Properties predicted by machine learning for known or invented materials (not simulated directly)

ML-HSE06 run on Ba2RaAu3C3O9N3 in R3 finished: static permittivity = 8.6
ML-r2SCAN run on La₁₄TiAl₁₆Pd₁₆Pt₂₁ in P3m1 finished: bulk modulus = 124 GPa
ML-r2SCAN run on RbEu₃Be₃Tl₆F₂₂ in P-3m1 finished: mean electron mass = 33 m_e
ML-r2SCAN run on Pd₂Te₃ in R-3 finished: phonon-limited resistivity at 300 K = 52 μΩ cm
ML-r2SCAN with HSE06 band edges run on GaSb(001)–Zr₂Cu interface (remark: this method failed a lab check) finished: electron barrier = 0.29 eV
ML-r2SCAN run on PaIn in P6₃/mmc finished: shear modulus = 29.4 GPa
ML-r2SCAN run on RbSrCdTe₂S₆ in P1 finished: hole mass = 2.26 m_e
ML-r2SCAN+rVV10 run on CuPd(110) on a Ca-terminated orthorhombic perovskite-type CaTiO₃(010) substrate (remark: this method failed a lab check) finished: work of separation = 1.10 J/m²